{"compound": "a-W19Ge50Se31 (at.%)", "method": "ML-r2SCAN+rVV10", "remark": "a learned potential made the glass", "volumetric mass density [g cm⁻³]": 6.8}
{"compound": "Ga7GeSr2", "space_group": "P-4m2, #115", "method": "ML-DFT (r2SCAN)", "estimated VBM–CBM gap [eV]": 0.0}
{"compound": "(10-11)-oriented Cu2Mo surface", "space_group": "P6/mmm, #191", "method": "ML-DFT (r2SCAN)", "vacuum work function [eV]": 4.6}
{"compound": "YPt2/SiGe(100) Schottky junction", "method": "ML-DFT (r2SCAN)", "interface energy E_int [J m⁻²]": 0.0}
{"compound": "NaLiCeS3", "space_group": "P21/m", "method": "ML-r2SCAN+rVV10", "hole effective mass [m₀]": 3.1}
{"compound": "BaB2(P2O7)2", "space_group": "P-1", "method": "ML-r2SCAN+U", "remark": "without LO-TO splitting", "highest phonon wavenumber at q = 0 (without LO–TO splitting) [cm-1]": 1351}
{"compound": "NiAl(110)–ML GeS interface", "method": "ML-r2SCAN+rVV10 with HSE06 band edges", "remark": "this method failed a lab check", "Schottky barrier height for electrons [eV]": 1.1}
{"compound": "BaCa2Te2Se8", "space_group": "P-1", "system": "N on Se's site, in the growth that favours it most", "method": "ML-r2SCAN with HSE06 band edges", "remark": "further charges may be stable", "midgap formation energy [eV]": 3.4}
{"compound": "Ba4Sc3Ga3O13", "space_group": "I-43m", "system": "(110) surface", "method": "ML-DFT (r2SCAN)", "E_vac − E_VBM [eV]": 4.9}
{"compound": "AsPRu", "space_group": "Pmn21, #31", "system": "point defect B_i, at the chemical potential limit most favorable to the defect", "method": "ML-r2SCAN with HSE06 band edges", "remark": "further charges may be stable", "midgap formation energy [eV]": 3.4}
{"compound": "beta-palladium monohydride", "method": "ML-HSE06+D3", "estimated VBM–CBM gap [eV]": 0.0}
{"compound": "Si1−xSnx (x = 0.125)/In0.5Al0.5As0.125P0.875 heterojunction on a (001) Si0.5Ge0.5 substrate", "method": "ML-HSE06+SOC", "remark": "this method failed a lab check", "conduction band offset of the second layer with respect to the first layer [eV]": 0.3}